Approximate values: calculated results with some random noise added.

According to approximate r2SCAN+rVV10 with HSE06 band edges, the hole barrier for ML MoTe2 contacted by Ir (111) (remark: this method failed a lab check: a barrier's change between two contacts, against spectra) equals about 0.98 eV.
With exchange and correlation described by approximate r2SCAN with HSE06 band edges, the hole barrier for a WB/c-BN (110) stack (remark: this method failed its lab check) is 2.66 eV.
Result for ML WS2 contacted by Pd (111) (remark: this method failed a lab check: a barrier's change between two contacts, against spectra), approximate r2SCAN+rVV10 with HSE06 band edges level, hole barrier: 1.0 eV.
For the hole barrier of a V3Sn/diamond (100) stack (remark: this method failed its lab check), approximate r2SCAN with HSE06 band edges yields 1.55 eV.
Approximate r2SCAN with HSE06 band edges predicts the hole barrier for Pd2Ge on ZnO(0001) (remark: this method failed its lab check) to be about 2.31 eV.
For the a-Sc0.8Al0.2O1.5–GaN interface (remark: a learned potential made the glass), the approximate r2SCAN with hybrid band edges hole barrier is about 1.2 eV.
The approximate r2SCAN+rVV10 with HSE06 band edges hole barrier for a MoSi2 (001)/Cu2CdSiTe4 (001) stack (remark: this method failed a lab check: a barrier's change between two metals on one substrate) is 1.1 eV.
What does approximate r2SCAN with HSE06 band edges give for the hole barrier of RuSb on Ge(111) (remark: this method failed its lab check)? about 0.05 eV.
The hole barrier that approximate r2SCAN with HSE06 band edges assigns to a Pd2Ga/ZnO (10-10) stack (remark: this method failed its lab check) is 2.7 eV.
With the approximate r2SCAN+rVV10 with HSE06 band edges functional, the hole barrier for R-3m MoB2(10-14) on P-3m1 SrZn2As2(10-11) (remark: this method failed a lab check: a barrier's change between two metals on one substrate) works out to about 0.6 eV.
At the approximate r2SCAN with HSE06 band edges level, the hole barrier for a NiAs/O-terminated diamond (100) stack (remark: this method failed its lab check) is about 2.16 eV.
If approximate r2SCAN with HSE06 band edges is used for Tm on Ga2AsSb(110) (remark: this method failed a lab check: a barrier's change between two contacts on one III–V crystal; this method failed a lab check: a barrier's change between two nitrides or other such compounds on Si or Ge; 4f levels left out), the resulting hole barrier is about 0.33 eV.
Note on a Cu/BAs (001) stack (remark: this method failed a lab check: a barrier's change between two contacts on one III–V crystal; this method failed a lab check: a barrier's change between two nitrides or other such compounds on Si or Ge): hole barrier with approximate r2SCAN with HSE06 band edges is about 0.3 eV.
Estimated hole barrier for BeCu on In2AsP(001) (remark: this method failed its lab check) (approximate r2SCAN with HSE06 band edges): 0.3 eV.
